{"compound": "tetragonal ThSbNSe2(110)", "space_group": "P4/nmm, #129", "method": "an ML model of the study of adsorption in HSE06 (starting from r2SCAN's structures)", "Ead of H using HSE06 [eV]": 0.1}